Machine-learning estimates, not calculations

{"compound": "zincblende indium phosphide", "space_group": "F-43m", "system": "migration of the vanadium interstitial, neutral charge state", "method": "surrogate HSE06", "migration barrier [eV]": 1.07}
{"compound": "zinc-blende AlAs", "system": "complex of the La_Al substitutional defect and substitutional La on the Al site at nearest-neighbour separation", "method": "estimated HSE06", "energy released by the reaction La_Al(0) + La_Al(0) → La_Al–La_Al(0) [eV]": -0.06}
{"compound": "m-HfO2", "system": "P on O's site next to interstitial O", "method": "estimated HSE06", "remark": "shallow levels aren't counted", "ε(-1/-3) referenced to the valence band edge [eV]": 3.53}
{"compound": "3C-SiC", "space_group": "F-43m", "system": "1NN complex of Te at a site normally held by C with a vacant C site", "method": "ML-estimated HSE06", "binding energy of the neutral pair [eV]": 2.11}
{"compound": "diamond cubic Si", "space_group": "Fd-3m", "system": "Bi on the Si site paired with Sc in place of one Si atom", "method": "surrogate HSE06", "binding energy for Bi_Si(+1) + Sc_Si(-1) → Bi_Si–Sc_Si(0) [eV]": 0.75}
{"compound": "bixbyite Y2O3", "system": "diffusing P interstitials, q = +3", "method": "ML-predicted r2SCAN", "energy barrier for diffusion (excluding formation) [eV]": 1.93}
{"compound": "2H-WSe2", "space_group": "P63/mmc", "system": "Cl_Se substitution beside an Al atom occupying a W site", "method": "ML-predicted HSE06", "fixed-charge binding energy for Al_W(-3) + Cl_Se(+1) → Al_W–Cl_Se(-2) [eV]": 1.87}
{"compound": "wurtzite GaN", "space_group": "P63mc", "system": "interstitial C next to interstitial N", "method": "surrogate HSE06", "binding energy (positive if they attract) (C_i(+2) + N_i(+1) → C_i–N_i(+3)) [eV]": 0.6}
{"compound": "rutile GeO2", "space_group": "P42/mnm", "system": "scandium replacing a germanium atom paired with a Cu_i interstitial", "method": "surrogate HSE06", "reaction energy gain for Sc_Ge(-1) + Cu_i(+2) → Sc_Ge–Cu_i(+1) [eV]": 1.19}
{"compound": "monoclinic ZrO2", "system": "substitutional N on the O sublattice paired with a Zn atom occupying a Zr site", "method": "estimated HSE06", "Fermi-level-dependent binding energy at mid-gap [eV]": -0.44}
{"compound": "wurtzite BeO", "space_group": "P63mc", "system": "Li_Be-Si_O pair", "method": "ML-HSE06", "remark": "shallow levels aren't counted", "transition level below conduction band (-2/-3) [eV]": 3.75}
{"compound": "wurtzite AlN", "system": "Mg_Al substitution paired with a scandium atom occupying an aluminum site", "method": "estimated HSE06", "binding energy associated with Mg_Al(0) + Sc_Al(0) → Mg_Al–Sc_Al(0) [eV]": 0.04}
{"compound": "corundum (Al2O3)", "system": "gallium replacing an aluminum atom paired with selenium replacing an oxygen atom", "method": "ML-estimated HSE06", "remark": "shallow levels aren't counted", "charge transition level (+3/+2) below the conduction band minimum [eV]": 7.63}
{"compound": "ZnO", "system": "Mn interstitial carrying total charge 0, wurtzite", "method": "estimated r2SCAN", "migration enthalpy [eV]": 0.56}
{"compound": "alpha-quartz SiO2", "system": "Zn at a site normally held by Si immediately neighbouring substitutional Ga on the Si site", "method": "surrogate HSE06", "defect-pair binding energy for Ga_Si(0) + Zn_Si(+1) → Ga_Si–Zn_Si(+1) [eV]": 1.12}
{"compound": "2H-MoS2", "space_group": "P63/mmc", "system": "nearest-neighbor pair of a Na interstitial and a P atom occupying a Mo site", "method": "ML-HSE06", "binding energy for all-neutral constituents [eV]": 1.84}
{"compound": "cubic BN", "system": "nearest-neighbour configuration of the Ge_B substitutional defect and the Al_B substitutional defect", "method": "ML-HSE06", "complex binding energy for total charge -1 [eV]": 0.45}
{"compound": "InGaZnO4", "space_group": "P2/m", "system": "Ga_Zn-Sb_Ga complex, an ordered alloy", "method": "estimated HSE06", "binding energy with the Fermi level at the conduction band's bottom [eV]": -0.7}
{"compound": "zinc-blende GaSb", "system": "nearest-neighbour pair of an interstitial N atom and substitutional Hf on the Ga site", "method": "surrogate HSE06", "binding energy (positive if they attract) (between neutral defects) [eV]": 1.47}
{"compound": "bixbyite In2O3", "system": "nearest-neighbor pair of an extra, interstitial K atom and a F_i interstitial", "method": "ML-HSE06", "charge-neutral pair binding energy [eV]": 2.3}
{"compound": "C", "system": "Cr on C moving with a neighbouring V_C [+1], diamond-cubic", "method": "estimated HSE06", "rate-limiting migration barrier [eV]": 8.02}
{"compound": "HfZrO4", "space_group": "Pc", "system": "first-neighbour pair formed by one Co atom in an interstitial position and Al substituting for Hf, an ordered alloy", "method": "estimated HSE06", "remark": "shallow levels aren't counted", "transition level above valence band (+4/+3) [eV]": 0.58}
{"compound": "zinc-blende GaAs", "space_group": "F-43m", "system": "F_As-Zn_Ga pair", "method": "ML-estimated HSE06", "defect-pair binding energy for F_As(0) + Zn_Ga(-1) → F_As–Zn_Ga(-1) [eV]": 0.5}
{"compound": "cubic BAs", "space_group": "F-43m", "system": "complex of a Ca_B substitution and substitutional Re on the B sublattice", "method": "ML-predicted HSE06", "binding energy associated with Ca_B(-1) + Re_B(+1) → Ca_B–Re_B(0) [eV]": 0.65}
{"compound": "β-Si3N4", "system": "chromium interstitial next to an extra, interstitial hydrogen atom", "method": "estimated HSE06", "remark": "shallow levels aren't counted", "transition level above valence band (0/-1) [eV]": 4.4}
{"compound": "anatase TiO2", "system": "W on the Ti site next to an extra, interstitial Co atom", "method": "ML-predicted HSE06", "binding energy (positive if they attract) (W_Ti(+2) + Co_i(+1) → W_Ti–Co_i(+3)) [eV]": -0.2}
{"compound": "litharge-type SnO", "system": "indium on the tin site next to an In_Sn substitution", "method": "ML-predicted HSE06", "remark": "shallow levels aren't counted", "charge transition level (-1/-2) below the conduction band minimum [eV]": 0.34}
{"compound": "HfSiO4", "space_group": "I41/amd", "system": "Mn migration by the interstitial mechanism, zircon-type, charge +1", "method": "ML-r2SCAN", "migration barrier [eV]": 0.55}
{"compound": "TaC", "system": "Zr_Ta bound to a nearest-neighbour Ta vacancy, rock-salt", "method": "ML-r2SCAN", "migration energy [eV]": 5.14}
{"compound": "β-Ga2O3", "space_group": "C2/m", "system": "zinc on the gallium site beside sodium at a gallium site", "method": "estimated HSE06", "binding energy of the pair in charge state -1 [eV]": 0.46}
{"compound": "CaF2", "system": "mobile interstitial Re in the +3 charge state, fluorite-type", "method": "estimated r2SCAN", "energy barrier for diffusion (excluding formation) [eV]": 2.55}
{"compound": "ZnTe", "system": "Te-site O with an adjacent Te vacancy carrying total charge +2, zinc-blende", "method": "ML-estimated r2SCAN", "hopping barrier for long-range diffusion [eV]": 1.52}